Ca3Cr4NiO15 (C2) was studied in ML-r2SCAN+U, where its elastic shear modulus equals 33 GPa.
Hf5Pt4 (C2/m) was studied in ML-r²SCAN, where its elastic shear modulus equals 52 GPa.
Within ML-r2SCAN+rVV10, In2Rh2O5 (P4/mmm) is found to have an elastic shear modulus of 43 GPa.
Nb5MoC6 (Cmcm) was studied in ML-GGA-PBEsol, where its elastic shear modulus equals 210 GPa.
Within ML-r²SCAN, V3Fe5Zn2 (Cm) is found to have an elastic shear modulus of 70 GPa.
Hf2TaRe3 (P4_332) was studied in ML-r²SCAN, where its elastic shear modulus equals 79 GPa.
SrCaZn (P4/nmm) was studied in ML-r²SCAN, where its elastic shear modulus equals 13 GPa.
Within ML-GGA-PBEsol, NbVSe5 (P2_1/m) is found to have an elastic shear modulus of 23 GPa.